According to ML-DFT-r2SCAN, KThF5 (P21, No. 4) has a magnetic moment per atom of 0.00 Bohr magnetons per atom.